Neural-network predictions for possibly hypothetical materials (not simulated directly):

Calculations on ScSe2 (space group P-1) with ML-r2SCAN+rVV10 (remark: without LO-TO splitting) yield a highest phonon wavenumber at q = 0 (without LO–TO splitting) of 283 1/cm.
With ML-r2SCAN with HSE06 band edges, we obtain for Mg on Y's site in Y3BiO7 (space group P-1) (remark: further charges may be stable) an ε(0/-) − E_v of 1.2 eV.
Calculations on MnTaO₃F (space group P1̄, triclinic) with ML-HSE06 yield an optical permittivity ε_opt of 3.6.
With ML-r2SCAN+rVV10, we obtain for Sc₂GeSe₅ (space group P1, triclinic) (remark: without LO-TO splitting) a highest phonon wavenumber at q = 0 (without LO–TO splitting) of 314 1/cm.
Calculations on K₂LiFeF₆ (space group Fm3̄m, cubic) with ML-r2SCAN, quasi-harmonic to first order yield a mean linear thermal expansion coefficient at 300 K from r2SCAN of 34 ppm/K.
Calculations on Li₁₃Ca₄N₇ (space group R3m, rhombohedral) with ML-r²SCAN yield a shear modulus of elasticity of 43 GPa.
Calculations on NiZrSe5 (space group I4/mmm) with ML-r2SCAN+rVV10 yield an E_form of -0.7 eV atom⁻¹.
With ML-r²SCAN, we obtain for Ca2LaSc3Sn2Pd8 (space group P4/nmm) a free-carrier plasma frequency of 4.1 eV.
With ML-r²SCAN, we obtain for a-(La₂O₃)₀.₃₆₁(SiO₂)₀.₆₃₉ (remark: a learned potential made the glass) an energy of formation (E_form) of -3.4 eV atom⁻¹.
Calculations on a-La₀.₇₂Si₀.₂₈O₀.₈N₀.₅₆ with ML-r2SCAN+rVV10 (remark: a learned potential made the glass) yield a ρ of 5.7 g cm⁻³.
With ML-r2SCAN with HSE06's shift, we obtain for amorphous Fe64La36 oxynitride with 73% N (remark: a learned potential made the glass; this method failed a lab check) a predicted Tauc-plot optical bandgap of 2.8 eV.
Calculations on the rock salt-structured KBr(001)/Sr(111) interface with ML-r2SCAN+rVV10 with HSE06 band edges yield an E_c − E_F at the interface of 0.8 eV.